Surrogate-model predictions

estimated r²SCAN+rVV10 gives Mo2C (101) on top of ScAl3 (110) a work of separation of 4 J/m². estimated r²SCAN+rVV10 gives Pnma Ir3Si4(100) on Pm-3m HfIr3(100) a work of separation of 5.6 J/m². estimated r²SCAN+rVV10 gives Y3Ge4 (001) on top of Ru5Si3 (010) a work of separation of 3.3 J/m². estimated r²SCAN+rVV10 gives InTe (100) on top of cubic GeTe (110) (remark: this method failed a lab check: work of separation) a work of separation of 0.49 J/m². estimated r²SCAN+rVV10 predicts that MgB2 (10-11) on top of LaPd3 (110) has a work of separation of 3.04 J/m². estimated r²SCAN+rVV10 predicts that CdZnTe2 (001) [zincblende (100)] on top of Sr3Ti2O7 (001) has a work of separation of 0.62 J/m². estimated r²SCAN+rVV10 gives TiRu (111) on top of Si (110) (remark: this method failed a lab check: work of separation) a work of separation of 4.47 J/m². estimated r²SCAN+rVV10 gives Pm-3n Cr3Si(100) on Fm-3m HoTe(100) a work of separation of 2.45 J/m². estimated r²SCAN+rVV10 gives HfS2 (0001) on top of K2Te (111) a work of separation of 0.24 J/m². estimated r²SCAN+rVV10 predicts that Ti (0001) on top of CaS (100) (remark: this method failed a lab check: work of separation) has a work of separation of 1.28 J/m². estimated r²SCAN+rVV10 gives CoGe (100) on top of SbI3 (10-11) (remark: this method failed a lab check: work of separation) a work of separation of 0.93 J/m². estimated r²SCAN+rVV10 gives ScB12 (110) on top of polar orthorhombic ZrO2 (100) (remark: this method failed a lab check: work of separation) a work of separation of 2.56 J/m². estimated r²SCAN+rVV10 gives Ni (111) on top of Ag2BaSnSe4 (010) (remark: this method failed a lab check: work of separation) a work of separation of 1.73 J/m². estimated r²SCAN+rVV10 gives LiZn (110) on top of LaTe (100) a work of separation of 1.01 J/m². estimated r²SCAN+rVV10 gives Na (111) on top of ZrNi3 (10-10) a work of separation of 1.53 J/m². estimated r²SCAN+rVV10 predicts that P63/mmc SrIn2P2(0001) on P63/mmc Sc2O2S(0001) has a work of separation of 0.57 J/m².